# Values estimated by a neural network (not first-principles results)

interface between GdB2 and AlP(001) | ML-r2SCAN with HSE06 band edges (remark: this method failed a lab check; 4f levels left out) | hole barrier height 1.76 eV
interface between Nb3In and SiGe(001) | ML-r2SCAN with HSE06 band edges (remark: this method failed a lab check) | hole barrier height 0.48 eV
interface between Mo and CdZnTe2(001) | ML-r2SCAN with HSE06 band edges (remark: this method failed a lab check) | hole barrier height 0.61 eV
interface between V3Si and AlGaAs2(110) | ML-r2SCAN with HSE06 band edges (remark: this method failed a lab check) | hole barrier height 0.98 eV
Nb3Ir on ZnO(000-1) | ML-r2SCAN with HSE06 band edges (remark: this method failed a lab check) | hole barrier height 2.36 eV
NiSi2 on 6H-SiC(0001) | ML-r2SCAN with HSE06 band edges (remark: this method failed a lab check) | hole barrier height 2.04 eV
YAs on AlN(000-1) | ML-r2SCAN with HSE06 band edges (remark: this method failed a lab check) | hole barrier height 2.90 eV
interface between MgPd and GaN(10-10) | ML-r2SCAN with HSE06 band edges (remark: this method failed a lab check) | hole barrier height 1.88 eV
PtBi on In2AsP(001) | ML-r2SCAN with HSE06 band edges (remark: this method failed a lab check) | hole barrier height 0.70 eV
interface between LaNi3 and GaAs(001) | ML-r2SCAN with HSE06 band edges (remark: this method failed a lab check) | hole barrier height 0.92 eV
interface between Ti5Sn3 and SiGe(110) | ML-r2SCAN with HSE06 band edges (remark: this method failed a lab check) | hole barrier height 0.47 eV
interface between Ca2N and Ge(110) | ML-r2SCAN with HSE06 band edges (remark: this method failed a lab check) | hole barrier height 0.07 eV
interface between AuGa2 and AlGaN2(0001) | ML-r2SCAN with HSE06 band edges (remark: this method failed a lab check) | hole barrier height 2.49 eV
interface between Sc5Si3 and CdS(000-1) | ML-r2SCAN with HSE06 band edges (remark: this method failed a lab check) | hole barrier height 2.02 eV
interface between CrSi and AlN(000-1) | ML-r2SCAN with HSE06 band edges (remark: this method failed a lab check) | hole barrier height 3.45 eV
interface between Ca5Au2 and Ge(111) | ML-r2SCAN with HSE06 band edges (remark: this method failed a lab check) | hole barrier height 0.19 eV